The (113) face of Ba₂RhSi [Amm2, no. 38] was studied in ML-DFT-r2SCAN, where its surface energy per unit area equals 0.47 J m-2.

a platinum silicide/InGaP₂(001) Schottky junction was studied in ML-DFT-r2SCAN, where its areal energy density of the interface equals 0.70 J m-2.